Approximate values from a learned model for possibly hypothetical materials.

- Si in hcp Co at 900 K: ML-r²SCAN intergranular segregation free energy -0.25 eV
- Ru-doped Al at 900 K: ML-r²SCAN intergranular segregation free energy -0.47 eV
- O solute in hcp Co at 900 K: ML-r²SCAN intergranular segregation free energy -0.84 eV
- Cr-doped Ta at 550 K: ML-r²SCAN intergranular segregation free energy -0.62 eV
- Ru-doped Co at 900 K: ML-r²SCAN intergranular segregation free energy -0.23 eV
- Y in Al at 450 K: ML-r²SCAN intergranular segregation free energy -0.95 eV
- B-doped Au at 700 K: ML-r²SCAN intergranular segregation free energy -0.23 eV
- Mo-doped Ti at 400 K: ML-r²SCAN intergranular segregation free energy -0.39 eV
- C-doped Pt at 550 K: ML-r²SCAN intergranular segregation free energy -0.36 eV
- Re in Cu at 900 K: ML-r²SCAN intergranular segregation free energy -0.26 eV
- Ga-doped Rh at 650 K: ML-r²SCAN intergranular segregation free energy -0.32 eV
- Re in Cu at 700 K: ML-r²SCAN intergranular segregation free energy -0.26 eV